Machine-learning estimates, not calculations

## LaSn3(100) grown on Al(110)
surrogate r2SCAN+rVV10 results
work of interfacial separation: 1.44 J m-2

## P4/mmm NbIr(100) on R-3m NaYS2(0001)
surrogate r2SCAN+rVV10 results
remark: this method failed a lab check: work of separation
work of interfacial separation: 0.96 J m-2

## P63/mcm Y5Ge3(10-10) on Amm2 La4O4Se3(100)
surrogate r2SCAN+rVV10 results
remark: this method failed a lab check: work of separation
work of interfacial separation: 1.9 J m-2

## NbRh3(100) grown on Be(0001)
surrogate r2SCAN+rVV10 results
work of interfacial separation: 4.83 J m-2

## PtSn2(111) grown on YAg(111)
surrogate r2SCAN+rVV10 results
work of interfacial separation: 2.29 J m-2

## TaB2(0001) grown on PdSi(101)
surrogate r2SCAN+rVV10 results
work of interfacial separation: 4.04 J m-2

## tetragonal MoO2(101) grown on LiPb(01-12)
surrogate r2SCAN+rVV10 results
work of interfacial separation: 1.74 J m-2

## P63/mmc AgCoO2(0001) on Pnma ScAlO3(110)
surrogate r2SCAN+rVV10 results
work of interfacial separation: 1.46 J m-2

## Nb2C(100) grown on CdAs2O6(10-10)
surrogate r2SCAN+rVV10 results
remark: this method failed a lab check: work of separation
work of interfacial separation: 4.28 J m-2

## PtSi(101) grown on Ti6Ge5(010)
surrogate r2SCAN+rVV10 results
work of interfacial separation: 3.16 J m-2

## CaMg2N2(0001) grown on FeGa3(101)
surrogate r2SCAN+rVV10 results
work of interfacial separation: 1.45 J m-2

## Sn(100) grown on Ti2AlC(0001)
surrogate r2SCAN+rVV10 results
work of interfacial separation: 3.36 J m-2

## R-3m MoB2(10-14) on P63/mmc LiO(10-10)
surrogate r2SCAN+rVV10 results
remark: this method failed a lab check: work of separation
work of interfacial separation: 1.13 J m-2

## Bi2Ir2O7(111) grown on A15 W(111)
surrogate r2SCAN+rVV10 results
work of interfacial separation: 4.67 J m-2

## Cu2SnS3(010) grown on Cu2SiSe3(010)
surrogate r2SCAN+rVV10 results
work of interfacial separation: 1.25 J m-2

## Pt2B(0001) grown on LaCu2(0001)
surrogate r2SCAN+rVV10 results
work of interfacial separation: 3.19 J m-2